Estimates for ideal, clean interfaces

{"formula": "Pm-3m Mg3NF3(100) on I-42d AgAlSe2(101)", "xc": "ML-predicted r2SCAN+rVV10", "ideal work of separation (W_sep) [J m⁻²]": 0.53}
{"formula": "cubic LaRu2(111)/C15 PrMg2(111) interface", "xc": "ML-predicted r2SCAN+rVV10", "ideal work of separation (W_sep) [J m⁻²]": 2.47}
{"formula": "hcp Os(0001)/tetragonal MnGa(001) interface", "xc": "ML-predicted r2SCAN+rVV10", "ideal work of separation (W_sep) [J m⁻²]": 4.98}
{"formula": "tetragonal BaZrN2(001)/cubic C(110) interface", "xc": "ML-predicted r2SCAN+rVV10", "ideal work of separation (W_sep) [J m⁻²]": 1.03}
{"formula": "rhombohedral LaCuO3(11-20)/tetragonal InGaSb2(100) [zincblende (110)] interface", "xc": "ML-predicted r2SCAN+rVV10", "remark": "this method failed a lab check: work of separation", "ideal work of separation (W_sep) [J m⁻²]": 1.63}
{"formula": "P-3m1 Ti2O(0001) on I-42m Cu2ZnSiTe4(103)", "xc": "ML-predicted r2SCAN+rVV10", "remark": "this method failed a lab check: work of separation", "ideal work of separation (W_sep) [J m⁻²]": 2.85}
{"formula": "bcc Mo(100)/half-Heusler NdPdBi(110) interface", "xc": "ML-predicted r2SCAN+rVV10", "remark": "this method failed a lab check: work of separation", "ideal work of separation (W_sep) [J m⁻²]": 2.85}
{"formula": "Pm-3m Ni3Ge(110) on P42/mnm IrO2(100)", "xc": "ML-predicted r2SCAN+rVV10", "ideal work of separation (W_sep) [J m⁻²]": 3.22}
{"formula": "β′-TaRu(110)/B2 VTc(100) interface", "xc": "ML-predicted r2SCAN+rVV10", "ideal work of separation (W_sep) [J m⁻²]": 5.57}
{"formula": "CsCl-type NdZn(110)/fcc Pt(111) interface", "xc": "ML-predicted r2SCAN+rVV10", "ideal work of separation (W_sep) [J m⁻²]": 4.26}
{"formula": "C15 YPt2(110)/cubic NaCl(110) interface", "xc": "ML-predicted r2SCAN+rVV10", "remark": "this method failed a lab check: work of separation", "ideal work of separation (W_sep) [J m⁻²]": 0.67}
{"formula": "Im-3m Mo(100) on P63/mmc Ru2B3(10-10)", "xc": "ML-predicted r2SCAN+rVV10", "ideal work of separation (W_sep) [J m⁻²]": 5.2}
{"formula": "P63/mmc Sc2O2S(0001) on Fm-3m Cs2ZrCl6(111)", "xc": "ML-predicted r2SCAN+rVV10", "ideal work of separation (W_sep) [J m⁻²]": 0.34}
{"formula": "cubic ScS(100)/orthorhombic BaCO3(101) interface", "xc": "ML-predicted r2SCAN+rVV10", "remark": "this method failed a lab check: work of separation", "ideal work of separation (W_sep) [J m⁻²]": 0.69}
{"formula": "P-6m2 LiPd(0001) on P63/mmc Lu(10-10)", "xc": "ML-predicted r2SCAN+rVV10", "ideal work of separation (W_sep) [J m⁻²]": 3.93}
{"formula": "cubic SrMg(100)/cubic CdTe(100) interface", "xc": "ML-predicted r2SCAN+rVV10", "remark": "this method failed a lab check: work of separation", "ideal work of separation (W_sep) [J m⁻²]": 1.41}
{"formula": "hexagonal CuS(0001)/tetragonal SnO2(100) interface", "xc": "ML-predicted r2SCAN+rVV10", "remark": "this method failed a lab check: work of separation", "ideal work of separation (W_sep) [J m⁻²]": 0.95}
{"formula": "trigonal Ti6O(0001)/β-Mo2N(100) interface", "xc": "ML-predicted r2SCAN+rVV10", "ideal work of separation (W_sep) [J m⁻²]": 4.74}
{"formula": "P-3m1 SrZn2P2(0001) on Fd-3m Ge(111)", "xc": "ML-predicted r2SCAN+rVV10", "ideal work of separation (W_sep) [J m⁻²]": 1.35}
{"formula": "CsCl-type TlCl(100)/monoclinic LaTaO4(100) interface", "xc": "ML-predicted r2SCAN+rVV10", "ideal work of separation (W_sep) [J m⁻²]": 0.46}
{"formula": "tetragonal BaTiO3(100)/tetragonal BaZrN2(001) interface", "xc": "ML-predicted r2SCAN+rVV10", "ideal work of separation (W_sep) [J m⁻²]": 3.05}
{"formula": "monoclinic Co2Al9(011)/orthorhombic AlGaN2(010) [wurtzite (10-10)] interface", "xc": "ML-predicted r2SCAN+rVV10", "remark": "this method failed a lab check: work of separation", "ideal work of separation (W_sep) [J m⁻²]": 2.43}
{"formula": "cubic ScAl3(100)/tetragonal SnF4(001) interface", "xc": "ML-predicted r2SCAN+rVV10", "remark": "this method failed a lab check: work of separation", "ideal work of separation (W_sep) [J m⁻²]": 2.96}
{"formula": "interface between Ba(110) and SiO2(101) (α-cristobalite structure)", "xc": "ML-predicted r2SCAN+rVV10", "remark": "this method failed a lab check: a work of adhesion's change between two substrates", "separation work [J m⁻²]": 0.35}
{"formula": "Fd-3m LaRu2(110) on Pnma LaGaO3(001)", "xc": "ML-predicted r2SCAN+rVV10", "remark": "this method failed a lab check: work of separation", "ideal work of separation (W_sep) [J m⁻²]": 2.22}
{"formula": "Im-3m Ta(110) on P-4m2 AlInAs2(100) [zincblende (110)]", "xc": "ML-predicted r2SCAN+rVV10", "remark": "this method failed a lab check: work of separation", "ideal work of separation (W_sep) [J m⁻²]": 2.73}
{"formula": "Pm-3m TbZn(100) on C2/m ZnV2O6(001)", "xc": "ML-predicted r2SCAN+rVV10", "remark": "this method failed a lab check: work of separation", "ideal work of separation (W_sep) [J m⁻²]": 3.36}
{"formula": "fcc Ag(100)/monoclinic LuTaO4(010) interface", "xc": "ML-predicted r2SCAN+rVV10", "remark": "this method failed a lab check: work of separation", "ideal work of separation (W_sep) [J m⁻²]": 0.58}
{"formula": "hexagonal Zn(0001)/β-W(111) interface", "xc": "ML-predicted r2SCAN+rVV10", "ideal work of separation (W_sep) [J m⁻²]": 3.89}
{"formula": "monoclinic Ti8Se3(001)/cubic GaAs(110) interface", "xc": "ML-predicted r2SCAN+rVV10", "remark": "this method failed a lab check: work of separation", "ideal work of separation (W_sep) [J m⁻²]": 1.86}
{"formula": "orthorhombic MgTi2O5(001)/trigonal GeO2(10-10) interface", "xc": "ML-predicted r2SCAN+rVV10", "ideal work of separation (W_sep) [J m⁻²]": 2.36}
{"formula": "fcc Pt(100)/cubic Cu3TaS4(100) interface", "xc": "ML-predicted r2SCAN+rVV10", "remark": "this method failed a lab check: work of separation", "ideal work of separation (W_sep) [J m⁻²]": 1.72}